# Estimates from a network trained on simulations (not simulated directly)

## double-layer La2PBr2
ML-r2SCAN+rVV10 results
remark: this method failed a lab check
work of separation W_sep: 0.203 J m-2

## molybdenum dioxide (101) (P4_2/mnm)/Ta2S5(100) (C2/c)
ML-r2SCAN+rVV10 with HSE06 band edges results
remark: this method failed a lab check
Schottky barrier to the conduction band: 0.05 eV

## TiN2(10-17) surface (space group R-3m, #166)
ML-DFT (LDA) results
work function φ: 4.62 eV

## aluminum(111) (Fm-3m)/zinc oxide (11-20) (P6_3mc)
ML-r2SCAN+rVV10 with HSE06 band edges results
remark: this method failed a lab check
Schottky barrier to the conduction band: -0.11 eV

## Ti14Cu9O5 (space group P2/m, #10)
ML-DFT-r2SCAN results
plasma frequency: 1.93 eV

## K0.5Ag0.5Nb0.5Sb0.5O3/lead zirconate heterostructure grown on PbSnO3(001)
an ML model of a dielectric-dependent hybrid + spin-orbit coupling results
remark: this method failed a lab check
band offset CBM(PbZrO3) − CBM(K0.5Ag0.5Nb0.5Sb0.5O3): 0.33 eV

## SbTe7Pb8(110) surface (space group P4_332, #212)
ML-r2SCAN+rVV10 results
surface energy γ: 0.37 J m-2

## RbNbSeBr4(001) surface (space group P4/n, #85)
ML-DFT-r2SCAN results
ionization potential: 6.63 eV

## Cd2Zn3SeS4 (space group Imm2, #44)
ML-DFT-r2SCAN results
r2SCAN high-frequency relative permittivity: 5.65

## MnCoGeS4 (space group C2/m, #12)
ML-DFT-HSE06 results
predicted electronic band gap: 0.18 eV

## amorphous 83SnO2·12.9In2O3·4.1Ga2O3
ML-r2SCAN+rVV10 results
remark: a learned potential made the glass
energy of formation: -1.76 eV atom⁻¹

## amorphous zirconia covered by Ru3Hf
ML-DFT-r2SCAN results
remark: a learned potential made the glass; this method failed a lab check
effective work function (EWF): 4.20 eV

## AgIH6 (space group R-3, #148), I antisite on the Ag site
ML-r2SCAN with HSE06 band edges results
remark: further charges may be stable
(0/1-) CTL above the VBM: 2.80 eV

## FrAlF4·2H2O(100) surface (space group C2/c, #15), from the bulk band edges
ML-DFT-r2SCAN results
ionization potential: 7.40 eV

## Ce2UN4 (space group Pbam, #55)
ML-DFT-r2SCAN results
predicted electronic band gap: 0.00 eV

## Ga7Se10(001) surface (space group C2, #5)
an ML model of the study of adsorption in HSE06 (starting from r2SCAN+rVV10's structures) results
E_ads of CO (HSE06): -0.26 eV

## thallium(10-10)/single-layer zirconium triselenide junction
ML-r2SCAN+rVV10 results
work of adhesion W_adh for rigid separation: 0.79 J m-2

## ThOF2 (space group P-3c1, #165)
ML-r2SCAN+rVV10 results
modulus of elasticity in shear: 69 GPa

## W2Cu3Ga8(100) surface (space group I-43d, #220)
ML-DFT-r2SCAN results
work function φ: 4.42 eV

## Pb0.5Sr0.5ZrO3/Sr0.5Ba0.5ZrO3 heterostructure grown on PrScO3(001)
an ML model of a dielectric-dependent hybrid + spin-orbit coupling results
remark: this method failed a lab check
band offset CBM(Ba0.5Sr0.5ZrO3) − CBM(Sr0.5Pb0.5ZrO3): 0.02 eV

## Y3Ni20Sn6 (space group Fm-3m, #225)
ML-DFT-r2SCAN results
modulus of elasticity in shear: 52 GPa

## BiCuO2F (space group P4mm, #99)
ML-r2SCAN+rVV10 results
bulk modulus B: 79 GPa

## Si3S4(101) surface (space group I-4, #82)
an ML model of the study of adsorption in HSE06 (starting from r2SCAN's structures) results
HSE06-calculated sulfur adsorption energy ΔE_S: -0.17 eV

## Ti10Ir6PdRuRh6 (space group R3m, #160)
ML-DFT-r2SCAN results
predicted electronic band gap: 0.00 eV